Output of a DFT surrogate

Calculations on MoHf on amorphous SiO2 with ML-r²SCAN (remark: a learned potential made the glass) yield an unrelaxed Wad of 2.82 J/m2. With ML-r²SCAN, we obtain for Hf5Al4Ga4Si5O32 in C2/m a compression modulus of 212 GPa.